| Compound | Symmetry | Theory | Direction-averaged phonon thermal conductivity of the isotopically pure crystal at 300 K from the Boltzmann transport equation with r2SCAN [W/(m·K)] |
|---|---|---|---|
| monoclinic Cu12P4S7SeTe8 | P2_1/m | ML-r²SCAN+rVV10 | 0.89 |